compound; symmetry; case; functional; remark; result
amorphous P13Sb65Te22; -; -; ML-r2SCAN+rVV10; a learned potential made the glass; ρ 5.8 g/cm3
LaRu2/GaAs(001) contact; -; -; ML-DFT (r2SCAN); -; γ_int -1.5 J/m^2
Ba3Tl2Cr2P2O5; I4/mmm, No. 139; -; ML-DFT (r2SCAN); -; bulk modulus 65 GPa
Ba4Ti2O2F3; P-3m1, No. 164; -; ML-DFT (r2SCAN); -; G 25 GPa
Tl3BiTe; P21/m, No. 11; -; ML-DFT (r2SCAN); -; plasma frequency 1.1 eV
Si(SeO4)2; Pnna; -; ML-DFT (r2SCAN); -; r2SCAN-calculated ε_inf 2.9
Ce3Cu4Ge2; P-62m; neutral Ge vacancy, Ge-rich; ML-DFT (r2SCAN); -; formation energy 2.4 eV
Co(10-10)/1L-Bi2Se3 junction; -; -; ML-r2SCAN+rVV10; -; unrelaxed work of adhesion 3.2 J/m^2
HfThAl10Tc; P-1; -; ML-DFT (r2SCAN); -; plasma frequency 3.4 eV
Ge26Sb22S52 glass (at.%); -; -; ML-r2SCAN+D3; a learned potential made the glass; predicted band gap excluding tail states 1.6 eV
MgSbF5; C2/c; (20-1) surface, from the bulk band edges; ML-hybrid DFT (HSE06); -; VBM depth below vacuum 8.5 eV
(100)-oriented BaSr2Ga2 surface; Cmc21, No. 36; -; an ML model of the study of adsorption in HSE06+D4 (starting from r2SCAN's structures); -; ΔE_ads of H (HSE06-D4) -0.8 eV
(100)-oriented SrLi2Ca6Ge3O6 surface; P-1, No. 2; -; ML-DFT (r2SCAN); -; E_surf 0.7 J/m^2
YAsO4; I41/amd, No. 141; temperature: 300; ML-DFT (r2SCAN); -; κL (avg., isotopically pure, 300 K, r2SCAN-BTE) 13 W m-1 K-1
Ni(111)/1L-GaTe junction; -; -; ML-r2SCAN+rVV10; -; unrelaxed work of adhesion 1.1 J/m^2
Ni3HfSn4; P4/mmm; neutral Ni vacancy, Ni-rich; ML-DFT (r2SCAN); -; formation energy 0.4 eV
B7H13CoN12; P-1, No. 2; -; ML-r2SCAN+rVV10; -; formation energy from the elements -0.5 eV per atom
LaBi3O4Br4; Amm2, No. 38; -; ML-hybrid DFT (HSE06); -; predicted bandgap 3.2 eV
La2ScZr4S10; C2/m, No. 12; S vacancy hopping, path: the easiest; ML-r2SCAN+rVV10 on a learned potential's paths; -; migration barrier 1.7 eV
Tl2PbZn(NO2)6; Fmmm, No. 69; -; ML-r2SCAN and HSE06; -; static relative permittivity 17
NaGdO2; I41/amd; (105) surface; ML-DFT (r2SCAN); -; H adsorption energy (r2SCAN) 0.4 eV
As(0001)/1L-Bi2Te3 junction; -; -; ML-r2SCAN+rVV10; -; unrelaxed work of adhesion 0.3 J/m^2
Ag2CdZrS4; I-42m, No. 121; La incorporated on the Ag sublattice; ML-hybrid DFT (HSE06); further charges may be stable; (1+/0) donor level above the valence band 1.9 eV
Mg2Ti4AlCoCu2N4; P-6m2; -; ML-DFT (r2SCAN); -; bulk modulus 164 GPa
(-211)-oriented Ca3ScAl9Zn8Fe6 surface; P1, No. 1; -; ML-DFT (r2SCAN); -; E_surf 1.3 J/m^2
Cr4CuSb3Pt4O16; Pmn21; (110) surface, from the bulk band edges; ML-hybrid DFT (HSE06); -; VBM depth below vacuum 5.5 eV
ZrRu2/SiGe(110) contact; -; -; ML-r2SCAN with HSE06 band edges; this method failed a lab check; Schottky barrier to the conduction band 0.6 eV
ZnGeAs2(110)/CuInSe2(110); -; -; ML-r2SCAN+rVV10; this method failed a lab check; work of separation (WoS) 1.3 J/m^2
ordered Hg0.25Zn0.75Se; Pmn21, No. 31; As incorporated on the Se sublattice; an ML model of the study of a defect (r2SCAN+rVV10, against HSE06's band edges, with one trapped carrier's self-interaction removed); further charges may be stable; ΔEf of the defect at midgap under optimal growth conditions for its formation 1.0 eV
Ti7Be8Ga; Pm-3m, No. 221; -; ML-DFT-PBEsol; -; G 83 GPa
TlMgBiBr6; C2, No. 5; -; ML-r2SCAN+U+rVV10; -; hole mass 1.3 m_e
LaPd2P2; P4/nmm, No. 129; single P ↔ Pd site swap, charge: 0; ML-DFT (r2SCAN); -; formation energy of a close antisite pair 1.4 eV